Machine-learning estimates for materials that may not exist.

crystal; symmetry; method; remark; result
TlNdCa2O6; R3; ML-r2SCAN; 4f levels left out; estimated minimum direct band gap 2.28 eV
CuRhO2 (10-14)/CuGaS2 (101) interface; -; ML-r²SCAN+rVV10; -; dipole potential step across the interface -0.13 eV